Ta3Pd on amorphous Al2O3 / ML-DFT-r2SCAN (remark: a learned potential made the glass; this method failed a lab check) / effective workfunction Φ_eff: 4.02 eV
V9Te8 (P1), V migration by the vacancy mechanism, charge: 2, path: the easiest / ML-r²SCAN on a learned potential's paths / E_mig: 1.66 eV
amorphous silicon sodium lanthanum calcium oxide (Na/(Si+Na+La+Ca) = 0.18, La/(Si+Na+La+Ca) = 0.13, Ca/(Si+Na+La+Ca) = 0.08) / ML-DFT-r2SCAN (remark: a learned potential made the glass) / zero-frequency dielectric constant: 7.7
monoclinic As2NHF4 (P2_1/c) / ML-r²SCAN+rVV10 / effective mass of electrons: 2.05 m_e